Calculated results with some random noise added

Within approximate HSE06, the H_i-H_i pair in o-HfO2 in Pca21 is found to have a ε(0/-2) above the valence band maximum of 3.94 eV.